These calculated values have been blurred a little, so none is exact

approximate HSE06 gives a barium–tin defect pair (BaHf–SnHf) in monoclinic hafnia (P2$_1$/c) (remark: some electrons of Ba_Hf–Sn_Hf(-4) may be the host's own; the host may rearrange around Ba_Hf–Sn_Hf(-4)) a transition level above valence band (-2/-4) of 4.92 eV.